Learned estimates of DFT results for known or invented materials (not first-principles results).

| formula | symmetry | system | functional | ΔH_sol (elemental solute reference) [eV] |
|---|---|---|---|---|
| Mg | I4/mmm | dilute Ge solute | ML-r2SCAN meta-GGA | -0.28 |